# Output of a DFT surrogate for real and hypothetical materials (not first-principles results)

compound  space group  system  method  remark  defect formation energy E^f for a mid-gap Fermi level [eV]
Mg2GaGeN  P21/m  Ge vacancy, in the growth that favours it most  ML-r2SCAN+rVV10 with HSE06 band edges  further charges may be stable  1.82